Cr1 Fe6 Pd3 Pt2 Si8 in P-62m, (30-32) facet
functional: ML-RPBE
DFT (RPBE) adsorption energy for H*: -0.41 eV

Ag1 V12 in I-4, (100) facet
functional: ML-RPBE
OH adsorption energy (RPBE): -1.93 eV

Au1 C2 Nb4 in Cmcm, (130) facet
functional: ML-RPBE
DFT (RPBE) adsorption energy for H*: -1.03 eV

Pd1 Te1 in R-3m, (0001) facet
functional: ML-RPBE
DFT (RPBE) adsorption energy for H*: 0.46 eV

EuThSe2 in R-3m, (10-14) surface
functional: ML-RPBE
DFT (RPBE) adsorption energy for O*: -1.80 eV

Au3 Si4 in I4/mmm, (001) facet
functional: ML-RPBE
DFT (RPBE) adsorption energy for H*: 0.13 eV

Al3 O1 Sb2 Sc3 Se2 in R3m, (11-26) facet
functional: ML-RPBE
DFT (RPBE) adsorption energy for O*: -1.85 eV

Be3N in P6322, (10-12) surface
functional: ML-RPBE
DFT (RPBE) adsorption energy for N*: -1.03 eV

Ir5 Mg2 Mo8 Si5 in Ibam, (101) facet
functional: ML-RPBE
DFT (RPBE) adsorption energy for O*: -1.03 eV

Ir2 Mg1 Mn1 in P4/mmm, (110) facet
functional: an ML model of the study of adsorption in HSE06 (starting from r2SCAN's structures)
HSE06-calculated hydrogen adsorption energy ΔE_H: -1.11 eV

La4Mn3Al16 in P4/mmm, (001) surface
functional: ML-RPBE
DFT (RPBE) adsorption energy for N*: -1.31 eV

Al2 Au5 Ce1 in I4/mmm, (001) facet
functional: ML-RPBE
DFT (RPBE) adsorption energy for N*: 0.16 eV

Bi4 Ni2 Zn1 in R-3m, (10-11) facet
functional: ML-RPBE
DFT (RPBE) adsorption energy for C*: 3.84 eV

Mg2Ir5CuO2 in P4/mbm, (100) surface
functional: ML-r²SCAN
DFT-r2SCAN adsorption energy of atomic nitrogen: -0.52 eV

InHf2N3 in P-3m1, (10-12) surface
functional: ML-r²SCAN
H2O adsorption energy (r2SCAN): -0.92 eV

Co2 La2 Zn1 in Cmmm, (041) facet
functional: an ML model of the study of adsorption in HSE06+D4 (starting from r2SCAN's structures)
F adsorption energy (HSE06+D4): -2.60 eV

Pd2 Si2 Y1 in I4/mmm, (100) facet
functional: ML-r²SCAN
DFT-r2SCAN adsorption energy of atomic hydrogen: -0.56 eV

Mn7ZnGaFe in I4/mmm, (116) surface
functional: ML-RPBE
DFT (RPBE) adsorption energy for H*: -0.62 eV

YIrN2 in Cmcm, (010) surface
functional: an ML model of the study of adsorption in HSE06+D4 (starting from r2SCAN's structures)
H adsorption energy (HSE06+D4): -0.86 eV

Cd1 Ru3 W3 in P4/nmm, (112) facet
functional: ML-RPBE
DFT (RPBE) adsorption energy for H*: -0.67 eV

Zr2Mn in I4/mmm, (001) surface
functional: ML-r²SCAN
DFT-r2SCAN adsorption energy of atomic fluorine: -2.60 eV

LaAu2In2 in I4/mmm, (114) surface
functional: an ML model of the study of adsorption in HSE06+D4 (starting from r2SCAN's structures)
H adsorption energy (HSE06+D4): -0.34 eV

Y6C2Se2S in C2/m, (10-1) surface
functional: ML-BEEF-vdW, on RPBE's structures
H adsorption energy (BEEF-vdW): -0.73 eV

S4 Te4 in P2_1/c, (010) facet
functional: an ML model of the study of adsorption in HSE06+D4 (starting from r2SCAN's structures)
H adsorption energy (HSE06+D4): 0.68 eV

Bi2 Fe2 Li1 Pt1 Sb1 in R3m, (11-20) facet
functional: ML-r²SCAN
DFT-r2SCAN adsorption energy of atomic hydrogen: -0.32 eV

Sc6Mn5Au10 in C2, (11-1) surface
functional: ML-RPBE
DFT (RPBE) adsorption energy for H*: -0.36 eV

Al1 Ge1 V6 in Pm-3, (211) facet
functional: ML-r²SCAN
DFT-r2SCAN adsorption energy of atomic hydrogen: -1.16 eV

Ni4 Zn1 Zr1 in F-43m, (111) facet
functional: an ML model of the study of adsorption in HSE06 (starting from r2SCAN's structures)
ΔE_ads(H2O) at the HSE06 level: -0.74 eV

RuIn2Li in P42/mnm, (111) surface
functional: ML-RPBE
DFT (RPBE) adsorption energy for S*: -1.56 eV

B2 Ta1 V1 in Cmcm, (100) facet
functional: ML-RPBE
OH adsorption energy (RPBE): -1.66 eV

Ba1 S3 V1 in P6_3/mmc, (0001) facet
functional: ML-r²SCAN
DFT-r2SCAN adsorption energy of atomic sulfur: 0.47 eV

LaV3O9 in P-31m, (2-1-12) surface
functional: an ML model of the study of adsorption in HSE06 (starting from r2SCAN's structures)
HSE06-calculated hydrogen adsorption energy ΔE_H: -0.59 eV